Machine-learning estimates for materials that may not exist (not simulated directly):

amorphous Sn0.45In0.24B0.22Ga0.09O1.725 by ML-r2SCAN+rVV10 (remark: a learned potential made the glass) -> formation energy relative to the pure elements -1.92 eV per atom
amorphous Ba0.6Nb0.4O1.6 by ML-r2SCAN+rVV10 (remark: a learned potential made the glass) -> formation energy relative to the pure elements -3.13 eV per atom